Rough figures, taken from calculations and perturbed at random.

For the work of separation W$_{sep}$ without relaxation for Cd3Hf on amorphous ZrO2 (remark: a learned potential made the glass), the approximate DFT (r2SCAN) value is about 1.26 J m⁻².
Turning to a PbO/YOBr heterobilayer (remark: this method failed a lab check: barrier for holes), the approximate r2SCAN+rVV10 with HSE06 band edges hole barrier from YOBr into PbO amounts to about -2.7 eV.
Next is HfNI on HfSSe, where approximate r2SCAN+rVV10 with HSE06 band edges puts the electron barrier from HfSSe into HfNI at 0.85 eV.
The metastable (-3/-2) defect level below the bottom of the conduction band obtained with approximate hybrid DFT (HSE06) for C on Si's site in beta-Si3N4 (P63/m) is about 1.11 eV.
As for interstitial C (C$_\text{i}$) diffusion in LaAlO$_3$ (R-3c, rhombohedral, charge state -2), the barrier to long-range migration in three dimensions with approximate hybrid DFT (HSE06) comes out at 2.46 eV.
Question: For the P–P complex (P$_\text{Si}$–P$_\text{Si}$) in zircon (ZrSiO$_4$) (remark: some electrons of P_Si–P_Si(-4) may be the host's own; P_Si–P_Si(-4) may not be converged; some electrons of P_Si(-3) may be the host's own), what is the pair binding energy for (P$_\text{Si}$–P$_\text{Si}$)$^{-4}$ formed from P$_\text{Si}^{-3}$ + P$_\text{Si}^{-1}$ (isolated defects minus complex) in approximate PBE0? Answer: 0.14 eV.
